# Estimates from a network trained on simulations for real and hypothetical materials (not simulated directly)

double-layer TaTcTe4 | ML-r2SCAN+rVV10 (remark: this method failed a lab check) | interlayer separation energy: 0.346 J m⁻²
double-layer Hf3Te2 | ML-r2SCAN+rVV10 (remark: this method failed a lab check) | interlayer separation energy: 0.459 J m⁻²
double-layer CdSeO3(H2O) | ML-r2SCAN+rVV10 (remark: this method failed a lab check) | interlayer separation energy: 0.256 J m⁻²
bilayer ScAsSe4 | ML-r2SCAN+rVV10 (remark: this method failed a lab check) | interlayer separation energy: 0.272 J m⁻²
double-layer SnSeS | ML-r2SCAN+rVV10 (remark: this method failed a lab check) | interlayer separation energy: 0.250 J m⁻²
double-layer LiClO2 | ML-r2SCAN+rVV10 (remark: this method failed a lab check) | interlayer separation energy: 0.285 J m⁻²
double-layer Zr2SiAsTe2 | ML-r2SCAN+rVV10 (remark: this method failed a lab check) | interlayer separation energy: 0.412 J m⁻²
double-layer Ta3Se4 | ML-r2SCAN+rVV10 (remark: this method failed a lab check) | interlayer separation energy: 0.391 J m⁻²
double-layer AgInP2Se6 | ML-r2SCAN+rVV10 (remark: this method failed a lab check) | interlayer separation energy: 0.266 J m⁻²
double-layer ZrTeSe | ML-r2SCAN+rVV10 (remark: this method failed a lab check) | interlayer separation energy: 0.295 J m⁻²
double-layer InSiTe | ML-r2SCAN+rVV10 (remark: this method failed a lab check) | interlayer separation energy: 0.258 J m⁻²
bilayer Nb2CS2 | ML-r2SCAN+rVV10 (remark: this method failed a lab check) | interlayer separation energy: 0.384 J m⁻²
double-layer AuI | ML-r2SCAN+rVV10 (remark: this method failed a lab check) | interlayer separation energy: 0.262 J m⁻²
double-layer Hf3Se2 | ML-r2SCAN+rVV10 (remark: this method failed a lab check) | interlayer separation energy: 0.502 J m⁻²
double-layer GaSiTe | ML-r2SCAN+rVV10 (remark: this method failed a lab check) | interlayer separation energy: 0.255 J m⁻²